A fitted model's guesses for real and hypothetical materials.

Task: estimate the ML-r²SCAN result for Sr4AlZnSb2RhO5 (space group No. 4).
Answer: ΔH_f -2.27 eV per atom

Task: estimate the ML-r²SCAN result for BiAg2CdMg (space group No. 5).
Answer: ΔH_f -0.06 eV per atom